# Surrogate-model predictions for possibly hypothetical materials (not calculations)

Calculations on Mg3MnRh4 [No. 229] with ML-DFT (r2SCAN) yield a rms Fermi velocity of 5.15 ×10⁵ m/s.